This document contains no calculations or measurements, only machine-learned estimates of what each named method would give. Some random noise has been added.

In ML-HSE06, the capture energy (drop in energy on adding one neutral interstitial to the neutral cluster) associated with Mo at an interstitial site held at the MgV cluster in silicon is 2.37 eV.
The predicted binding energy (separated minus paired, all defects neutral) for an added O atom on top of the layer and an extra vanadium atom on the monolayer side by side in monolayer WSe2, using ML-HSE06, is about 3.7 eV.
For a system consisting of a defect pair in SiGe with a vacancy left by a missing Si atom next to As substituting for Si, the ML-HSE06 complex binding energy (sum of the two neutral formation energies minus that of the neutral pair) is about 1.3 eV.
The relaxed separation work (lower of the values for leaving the impurity on the film or on the substrate) for Mo(110) deposited over B at a coverage of 1 ML on orthorhombic perovskite-type LaScO3(010) (remark: not checked against measurements), according to ML-r2SCAN, is 1.8 J/m².
If you need the relaxed interfacial work of separation for a film of Ag(111) on spinel-type MgAl2O4(001) with an amount of H equivalent to 0.59 ML at the interface (remark: this method failed a lab check: a work of adhesion's change between two substrates), ML-r2SCAN+rVV10 gives about 0.54 J/m².
For Sc at an interstitial site at the boundary between Si(001) and a film of Ti2Ga3 (remark: an idealized interface), the dopant segregation energy expected from ML-r2SCAN is -2.6 eV.
The value we adopt for the ML-r2SCAN+rVV10 relaxed work of separation of the Au(001)/SiO2(110) (rutile structure) boundary decorated with H at 3/4 monolayer coverage (remark: this method failed a lab check: a work of adhesion's change between two substrates) is 0.2 J/m².
ML-HSE06 | the 1NN complex of interstitial S with substitutional Re in silicon | pairing energy (isolated neutral defects minus neutral pair, positive if bound) | 0.85 eV
